Estimated by a model fitted to DFT

Formula & Symmetry & Case & Theory & Remark & Result \\
\hline
α-tin(II) oxide & - & $\mathrm{F_{i}}$–$\mathrm{Sr_{Sn}}$ complex & ML-HSE06 & shallow levels aren't counted & (−/0) charge transition level above the VBM 0.13 eV \\
HfZrO$_4$ (hafnium zirconate) & #7 & $\mathrm{Si_{Hf}}$–$\mathrm{Li_{Hf}}$ complex, alloy in an ordered configuration & ML-HSE06 & shallow levels aren't counted & (3−/−) charge transition level above the VBM 1.81 eV \\